Estimates, from a fitted model

# ML-estimated Knoop hardness of GdMn1.4Ag0.6Ge2: 6.7 GPa
Input parameters for Co$_{0.96}$Fe$_{0.0145}$Cr$_{0.0004}$Pd$_{0.029}$SbS$_{0.996}$: ML-estimated hardness = 11.2 gigapascals
Correction: the ML-estimated hardness of CdGa4Sb4Se is 2.22 GPa.
Properties of AuP$_{0.2}$Sb$_{0.8}$Te
ML-estimated nanoindentation hardness: 2.00 GPa